Neural-network predictions (not first-principles results).

We ran ML-r²SCAN+rVV10 on CaBeTi2O6 in C2/m (at T = 300 K) and found that its isotopically pure κ_ph is 7.4 W/m·K. When glassy Si0.58Mg0.28Sc0.09Ti0.05O0.908N0.511 is calculated with ML-r²SCAN (remark: a learned potential made the glass), the formation energy is -2.29 eV per atom. We ran ML-r²SCAN+rVV10 with HSE06 band edges on P-1 HfZrO4(001) [baddeleyite (001)] deposited on P42/mnm CoF2(100) and found that its VBO (HfZrO4 − CoF2) is -0.70 eV. We ran ML-r²SCAN+U on LiZn2Mn3O8 in P4/mmm and found that its average electron effective mass is 0.81 m_e.